- SnSe(010) (Cmcm)/AgCl(100) heterojunction: ML-r²SCAN+rVV10 with HSE06 band edges VBO (SnSe − AgCl) 1.03 eV
- PbZrO3(011)/CuInTe2(110) heterojunction: ML-r²SCAN+rVV10 with HSE06 band edges VBO (PbZrO3 − CuInTe2) -2.12 eV
- Pnma SrV2O6(100) on I-42d CuGaSe2(101), fit 2: ML-r²SCAN+rVV10 with HSE06 band edges VBO (SrV2O6 − CuGaSe2) -3.43 eV
- K3Sb(0001)/Gd3BiO3(001) heterojunction: ML-r²SCAN+rVV10 with HSE06 band edges (remark: 4f levels left out) VBO (K3Sb − Gd3BiO3) -1.51 eV